H₁₀C₁₂I₆N₇Cl₉ in C2/c was studied in ML-r2SCAN+rVV10, where its hole mass equals 4.3 m_e.

Np₃CuAg₂S₆ in P2₁ was studied in ML-r2SCAN, where its hole mass equals 3.4 m_e.

Within ML-r2SCAN+rVV10, Ag₂ZrTe₃ in C2/m is found to have a hole mass of 0.41 m_e.

Within ML-r2SCAN+U, Mg₂Mn₃O₈ in P3̄m1 is found to have a hole mass of 4.9 m_e.

Within ML-HSE06 with spin-orbit coupling where it matters, averaged at 300 K, over all directions, Ba₄As₂O in P1 is found to have a mean hole mass in HSE06 of 0.92 mₑ.

Dy₂MgTiO₆ in P2₁/c was studied in ML-r2SCAN, where its hole mass equals 3.4 m_e.

Within ML-r2SCAN+rVV10, Au₂O(TeO₃)₂ in Pba2 is found to have a hole mass of 4.2 m_e.

Ta₂InAg₂O₆F₇ in C2/c was studied in ML-r2SCAN, where its hole mass equals 5.4 m_e.

Li₃Tl(BO₃)(PO₄) in P2₁/m was studied in ML-r2SCAN+U, where its hole mass equals 5.8 m_e.

Cu₃TaTe₂S₂ in Pmm2 was studied in ML-r2SCAN+rVV10, where its hole mass equals 0.54 m_e.

Within ML-r2SCAN+U, TbBiO₃ in Pnma is found to have a hole mass of 1.61 m_e.

Gd₆MnGa₂O₁₄ in P2₁/c was studied in ML-r2SCAN, where its hole mass equals 5.5 m_e.

Within ML-r2SCAN+U+rVV10, Ge₂H₆KO₁₀P₂V₂ in P1̄ is found to have a hole mass of 19.1 m_e.

Within ML-r2SCAN+rVV10, SrSnSe₂ in I4/m is found to have a hole mass of 0.40 m_e.

Within ML-r2SCAN, Na₂Sn(BO₃)₂ in R3̄ is found to have a hole mass of 5.8 m_e.

S₄H₄Se₄N₂ in P2₁/c was studied in ML-r2SCAN+rVV10, where its hole mass equals 1.87 m_e.

Within ML-r2SCAN+rVV10, C₁₇H₁₆N₂O₄S in P1̄ is found to have a hole mass of 10.3 m_e.

Within ML-r2SCAN, Ba₅Zr₄TeP₂O₂₀ in P1̄ is found to have a hole mass of 6.9 m_e.

Within ML-r2SCAN, VDyO₄ in P2₁/c is found to have a hole mass of 4.4 m_e.

aluminium vanadate in Cmcm was studied in ML-r2SCAN, where its hole mass equals 1.83 m_e.

Within ML-r2SCAN, Ta₂Nb₃TlAg₂O₁₄ in P2₁/c is found to have a hole mass of 6.8 m_e.

Within ML-r2SCAN+rVV10, C₁₁H₁₁BrS₃Si in P1̄ is found to have a hole mass of 7.2 m_e.

Gd₃MgGaS₇ in P6₃ was studied in ML-r2SCAN, where its hole mass equals 1.24 m_e.

YCuOSe in P4/nmm was studied in ML-r2SCAN, where its hole mass equals 0.86 m_e.